formula, symmetry, method, mean phonon frequency [cm-1]
Cs₂RbCl₉, Pbam, ML-r²SCAN+rVV10, 131